Predictions of a model fitted to DFT for known or invented materials:

cubic Bi2Ni2Sc2Mg3P2 (space group P-43m, No. 215); ML-r²SCAN; static dielectric constant κ 31.4
monoclinic FeMgSi6P6 (space group Cm, No. 8); ML-r²SCAN; static dielectric constant κ 17.2